ML-r²SCAN with spin–orbit coupling gives CuSTl [I4/mmm, #139] a conduction band spin-splitting energy of 0.0 meV.
ML-r²SCAN with spin–orbit coupling gives Be₃O₂S [Cc, #9] a conduction band spin-splitting energy of 0.0 meV.
ML-r²SCAN with spin–orbit coupling gives In₄S₃ [P2₁/c, #14] a conduction band spin-splitting energy of 0.0 meV.
ML-r²SCAN with spin–orbit coupling gives Bi₂P₄Sr₃ [C2/c, #15] a conduction band spin-splitting energy of 0.0 meV.
ML-r²SCAN with spin–orbit coupling predicts that H₃MoN [P-1, #2] has a conduction band spin-splitting energy of 0.0 meV.
ML-r²SCAN with spin–orbit coupling predicts that AsCuInO₅ [P-1, #2] has a conduction band spin-splitting energy of 0.0 meV.
ML-r²SCAN with spin–orbit coupling gives NO₄SeTl [C2/m, #12] a conduction band spin-splitting energy of 0.0 meV.
ML-r²SCAN with spin–orbit coupling predicts that thallium(I) arsenate [Imm2, #44] has a conduction band spin-splitting energy of 22.7 meV.
ML-r²SCAN with spin–orbit coupling gives barium chloroiodide [P4/nmm, #129] a conduction band spin-splitting energy of 0.0 meV.
ML-r²SCAN with spin–orbit coupling predicts that C14H13P5O5 [P-1] has a conduction band spin-splitting energy of 0.0 meV.
ML-r²SCAN with spin–orbit coupling predicts that SrLaAgS3 [Cmcm] has a conduction band spin-splitting energy of 0.0 meV.
ML-r²SCAN with spin–orbit coupling gives calcium silicon nitride [Cmce, #64] a conduction band spin-splitting energy of 0.0 meV.
ML-r²SCAN with spin–orbit coupling gives Li2Ga2Se3O [C2] a conduction band spin-splitting energy of 0.2 meV.
ML-r²SCAN with spin–orbit coupling gives Al₄O₂₁P₄Rh₂Sr₂ [C2/m, #12] a conduction band spin-splitting energy of 0.0 meV.
ML-r²SCAN with spin–orbit coupling predicts that Mg₂O₆RhSb [P2₁/c, #14] has a conduction band spin-splitting energy of 0.0 meV.
ML-r²SCAN with spin–orbit coupling predicts that CoH₆MgNa [F-43m, #216] has a conduction band spin-splitting energy of 0.0 meV.
ML-r²SCAN with spin–orbit coupling gives CdGa₂GeN₄ [I-42m, #121] a conduction band spin-splitting energy of 0.0 meV.
ML-r²SCAN with spin–orbit coupling gives RbAgCdTe2 [P21/m] a conduction band spin-splitting energy of 0.0 meV.
ML-r²SCAN with spin–orbit coupling gives C₁₄H₁₄B₄ [P-1, #2] a conduction band spin-splitting energy of 0.0 meV.
ML-r²SCAN with spin–orbit coupling predicts that P18H14BrN3O3 [Pca21] has a conduction band spin-splitting energy of 0.0 meV.
ML-r²SCAN with spin–orbit coupling gives NaBa4(BO3)3 [Ama2] a conduction band spin-splitting energy of 0.0 meV.
ML-r²SCAN with spin–orbit coupling gives AuCl₄Na [C2/c, #15] a conduction band spin-splitting energy of 0.0 meV.
ML-r²SCAN with spin–orbit coupling predicts that AgCsO₂ [P2/c, #13] has a conduction band spin-splitting energy of 0.0 meV.
ML-r²SCAN with spin–orbit coupling predicts that CuInHfSe4 [Imma] has a conduction band spin-splitting energy of 0.0 meV.